| Compound | Space group | System | Method | Remark | Result |
|---|---|---|---|---|---|
| Li2AcBS4 | I-42m, No. 121 | boron antisite on the lithium site (BLi), in the growth that favours it most | ML-r2SCAN with HSE06 band edges | further charges may be stable | formation energy ΔE_f with the Fermi level at the center of the bandgap 2.0 eV |
| amorphous Mg24In10Sb11Se55 | - | - | ML-r2SCAN+rVV10 | a learned potential made the glass | E_form -0.8 eV atom⁻¹ |
| TiAl(101) on orthorhombic perovskite-structured LaScO3(100) | - | - | ML-r2SCAN+rVV10 with HSE06 band edges | - | electron barrier height 1.5 eV |
| SiCl2 | Pnma, No. 62 | hydrogen in an interstitial position (H(i)) | an ML model of the study of a defect (r2SCAN+rVV10, against HSE06's band edges) | further charges may be stable | defect formation energy at mid-gap under the most favorable growth conditions 1.8 eV |
| Sr3Al4O9 | P-1, No. 2 | - | ML-r²SCAN | - | κ_L (avg., isotopically pure, 300 K, r2SCAN-BTE) 3 W/(m·K) |
| F dissolved in Co (hcp) at 600 K | - | - | ML-r²SCAN | - | ΔG_seg (bulk → GB) -1.1 eV |
| Ba3MgSe2S3 | P-62m, No. 189 | (10-10) surface plane | ML-r2SCAN+rVV10 | - | specific surface energy 0.6 J m-2 |
| amorphous Ti27B26Fe25Hf22 oxide | - | - | ML-r2SCAN+rVV10 | a learned potential made the glass | density 5.2 g/cm³ |
| Fe(110) on SrMoO4(001) (scheelite structure) | - | - | ML-r2SCAN+rVV10 | this method failed a lab check | work of separation 1.2 J m-2 |
| Ba4CuB19O9 | P6_3/mmc, No. 194 | (10-10) surface plane, from the bulk band edges | ML-HSE06 | - | ionization potential (IP) 4.1 eV |
| W5N6 | P6322 | - | ML-PBEsol | - | formation energy per atom -0.5 eV atom⁻¹ |
| hexagonal WSe2(0001) with a half-Heusler LiAlSi(100) overlayer, lattice match 2 | - | - | ML-r2SCAN+rVV10 | this method failed a lab check | work of separation 0.4 J m-2 |